Estimates, from a fitted model

# ML-estimated band-gap energy [eV]; ML-estimated optical dielectric constant; ML-estimated highest zone-center phonon frequency [cm^-1]
In$_4$NAs$_3$, 0.33 11.0 430
YBi$_{0.33}$Sb$_{1.67}$ClO$_4$, 2.34 5.0 620
Ge$_{0.02}$Te$_{0.01}$Pb$_{0.99}$Se$_{0.98}$, 0.22 23.5 45
MnAs$_2$O$_7$, 2.20 3.96 920
TlInSiO$_{0.25}$S$_{3.75}$, 2.73 5.3 690
Cd$_{0.2}$Ga$_{0.8}$Sb$_{0.96}$Te$_{0.04}$, 0.58 14.5 220
tetragonal Sr$_2$ZnO$_2$Br$_2$ [I4/mmm], 3.52 3.68 470
Sr0.75Mg0.25H2, 3.55 4.03 1300
KHg$_2$AuO$_3$F$_2$, 2.38 4.02 660
NaPrGa$_4$S$_8$, 3.06 5.4 420
Cs2PtO3, 1.67 3.82 670
Ga$_2$Ge$_2$O$_7$, 4.93 3.20 990
rhombohedral As$_{0.9}$Sb$_{0.1}$Cl$_3$ [R-3], 4.03 3.59 400
manganese cerium selenide MnCe2Se4, 1.55 7.5 230
BBi$_2$Se$_{0.95}$S$_{3.05}$Cl, 1.50 8.5 790
Cs0.08Rb3.92CoBr6, 3.38 2.68 180
Ba$_2$ZrBr$_2$O$_3$, 4.81 3.60 660
SnH5CI2.48Br0.52N2, 1.70 3.98 2900
ScTaO$_4$, 5.13 4.56 850
Zn$_{0.951}$Cu$_{0.007}$Li$_{0.007}$S, 3.60 5.1 330
orthorhombic RbBaScS$_3$ [Cmcm], 2.99 4.73 330
Cs$_{0.96}$Rb$_{0.04}$GdCdSe$_3$, 2.79 5.4 210
Na$_2$Si$_2$Zn$_3$S$_8$, 3.72 4.43 550
Li0.95Zn0.04Ge1.96Ga0.05N3, 3.80 4.54 860
AgSb$_5$Te$_8$, 0.30 35.9 160
Zn$_2$SMoO$_6$, 3.95 3.34 1100
Yb$_2$ZnS$_4$, 2.57 5.4 350
Cs2RbBiCl6, 3.34 3.03 260
NaInS$_{1.54}$Se$_{0.46}$, 2.88 5.4 290
Bi$_{0.98}$Na$_{0.02}$FeO$_3$, 2.23 6.5 640
NiMo$_{0.1}$W$_{0.9}$O$_4$, 2.67 5.00 910
AlAgSnS$_4$, 2.32 5.6 450